Estimates, from a fitted model

For each compound: ML-estimated static dielectric constant ε_s; ML-estimated atomic volume [Å³]; ML-estimated formation enthalpy [eV/atom]; ML-estimated thermal conductivity [W/(m K)]; ML-estimated melting point T_m [K]
Ba3Ca2Ta4O15 is 35 13.9 -3.31 1.5 2000
Ge3N6Sm2 is 16 13.6 -0.84 6.5 1700
Gd2GeO5 is 13 14.1 -3.21 2.8 2100
CdO6S2Sr is 8 14.7 -1.93 1.5 1100
As2CsNdO7 is 10 16.9 -2.27 1.4 1400
Ta0.5Hf0.5N0.11O1.89 is 30 11.9 -3.27 2.5 2200
H6NNdO9S2 is 7.0 10.3 -1.55 0.9 640
Ba5Ta0.16Nb3.84O15 is 44 14.3 -3.21 1.4 1900